Machine-learning estimates, not calculations

Within ML-predicted HSE06, Ga at a site normally held by C with the Zr-on-Si substitution as its nearest neighbour in 3C-SiC is found to have an equilibrium binding energy at mid-gap of 0.24 eV.
Within ML-estimated HSE06, the V_N-V_N pair in wurtzite AlN is found to have a fixed-charge binding energy for v_N(+1) + v_N(+1) → v_N–v_N(+2) of -0.35 eV.